Within ML-DFT-r2SCAN, melt-quenched amorphous (SiO$_{2}$)$_{0.876}$(Ta$_{2}$O$_{5}$)$_{0.067}$(Y$_{2}$O$_{3}$)$_{0.056}$ (remark: a learned potential made the glass) is found to have a formation energy of -3.00 eV/atom. Within ML-DFT-r2SCAN, amorphous Ga81Dy19 oxynitride with 26% N (remark: a learned potential made the glass) is found to have a formation energy of -2.01 eV/atom. melt-quenched amorphous Ge$_{0.92}$Ti$_{0.08}$O$_{1.825}$N$_{0.117}$ was studied in ML-DFT-r2SCAN (remark: a learned potential made the glass), where its formation energy equals -2.07 eV/atom. Within ML-DFT-r2SCAN, melt-quenched amorphous Si$_{0.96}$Ti$_{0.04}$O$_{1.505}$N$_{0.33}$ (remark: a learned potential made the glass) is found to have a formation energy of -2.52 eV/atom. melt-quenched amorphous Si$_{0.67}$Ta$_{0.21}$Al$_{0.12}$O$_{1.022}$N$_{0.682}$ was studied in ML-DFT-r2SCAN (remark: a learned potential made the glass), where its formation energy equals -2.09 eV/atom. amorphous Ge42As9Te29S20 was studied in ML-r2SCAN+D3 (remark: a learned potential made the glass), where its formation energy equals -0.02 eV/atom. Within ML-DFT-r2SCAN, melt-quenched amorphous (Al$_{2}$O$_{3}$)$_{0.52}$(Sc$_{2}$O$_{3}$)$_{0.31}$(Y$_{2}$O$_{3}$)$_{0.17}$ (remark: a learned potential made the glass) is found to have a formation energy of -3.39 eV/atom. Within ML-DFT-r2SCAN, melt-quenched amorphous Ga$_{0.94}$Sc$_{0.06}$O$_{1.167}$N$_{0.222}$ (remark: a learned potential made the glass) is found to have a formation energy of -2.05 eV/atom. Within ML-DFT-r2SCAN, melt-quenched amorphous Si$_{0.68}$La$_{0.29}$Ti$_{0.03}$O$_{1.006}$N$_{0.566}$ (remark: a learned potential made the glass) is found to have a formation energy of -2.46 eV/atom. SiYMgLaON glass (21.6 at.% Si, 7.4 at.% Y, 4.5 at.% Mg, 3.7 at.% La, 59.7 at.% O and 3.1 at.% N) was studied in ML-DFT-r2SCAN (remark: a learned potential made the glass), where its formation energy equals -3.09 eV/atom. melt-quenched amorphous Ge$_{18}$As$_{11}$Sb$_{19}$S$_{52}$ (at.%) was studied in ML-r2SCAN+D3 (remark: a learned potential made the glass), where its formation energy equals -0.17 eV/atom. melt-quenched amorphous Ge$_{41}$Se$_{21}$S$_{38}$ (at.%) was studied in ML-r2SCAN+D3 (remark: a learned potential made the glass), where its formation energy equals -0.22 eV/atom. Within ML-r2SCAN+D3, melt-quenched amorphous Ge$_{14}$As$_{8}$Se$_{78}$ (at.%) (remark: a learned potential made the glass) is found to have a formation energy of -0.06 eV/atom. melt-quenched amorphous (SiO$_{2}$)$_{0.693}$(Al$_{2}$O$_{3}$)$_{0.255}$(Ta$_{2}$O$_{5}$)$_{0.052}$ was studied in ML-DFT-r2SCAN (remark: a learned potential made the glass), where its formation energy equals -2.97 eV/atom. SiTaScON glass (22.6 at.% Si, 6.2 at.% Ta, 5.5 at.% Sc, 59.9 at.% O and 5.9 at.% N) was studied in ML-DFT-r2SCAN (remark: a learned potential made the glass), where its formation energy equals -2.82 eV/atom. Within ML-r2SCAN+D3, melt-quenched amorphous Ge$_{27}$As$_{23}$Se$_{6}$S$_{44}$ (at.%) (remark: a learned potential made the glass) is found to have a formation energy of -0.14 eV/atom. Within ML-DFT-r2SCAN, melt-quenched amorphous Al$_{0.69}$Si$_{0.31}$O$_{1.143}$N$_{0.341}$ (remark: a learned potential made the glass) is found to have a formation energy of -2.57 eV/atom. Within ML-r2SCAN+D3, a-Ga$_{82}$Ge$_{18}$ (at.%) (remark: a learned potential made the glass) is found to have a formation energy of -0.50 eV/atom. melt-quenched amorphous (SiO$_{2}$)$_{0.642}$(MgO)$_{0.321}$(Y$_{2}$O$_{3}$)$_{0.036}$ was studied in ML-DFT-r2SCAN (remark: a learned potential made the glass), where its formation energy equals -2.99 eV/atom. melt-quenched amorphous Ga$_{13}$Si$_{11}$As$_{20}$Se$_{56}$ (at.%) was studied in ML-r2SCAN+D3 (remark: a learned potential made the glass), where its formation energy equals -0.30 eV/atom. amorphous Al53Si23Sr20Ti4 oxide was studied in ML-DFT-r2SCAN (remark: a learned potential made the glass), where its formation energy equals -3.15 eV/atom. Within ML-DFT-r2SCAN, SiTaTiON glass (25.9 at.% Si, 5.8 at.% Ta, 4.7 at.% Ti, 38.7 at.% O and 24.8 at.% N) (remark: a learned potential made the glass) is found to have a formation energy of -2.12 eV/atom. melt-quenched amorphous Ga$_{6}$Ge$_{21}$Te$_{17}$Se$_{56}$ (at.%) was studied in ML-r2SCAN+D3 (remark: a learned potential made the glass), where its formation energy equals -0.16 eV/atom. melt-quenched amorphous (Sc$_{2}$O$_{3}$)$_{0.289}$(Y$_{2}$O$_{3}$)$_{0.264}$(SiO$_{2}$)$_{0.347}$(Al$_{2}$O$_{3}$)$_{0.099}$ was studied in ML-DFT-r2SCAN (remark: a learned potential made the glass), where its formation energy equals -3.47 eV/atom.